Estimates for ideal, clean interfaces

film of V2AlC(0001) on ScAl3(100); estimated r²SCAN+rVV10; work of separation (WoS) 4.25 J/m²
P4/nmm InBi(001) on Pnma MoGe2(101); estimated r²SCAN+rVV10; work of separation (WoS) 1.33 J/m²
film of Ag(110) on CoGa(110); estimated r²SCAN+rVV10; work of separation (WoS) 2.54 J/m²
film of RuB2(001) on YGe(001); estimated r²SCAN+rVV10; work of separation (WoS) 2.87 J/m²